CrH<sub>4</sub>Na<sub>2</sub>O<sub>6</sub>    ML-estimated refractive index    1.69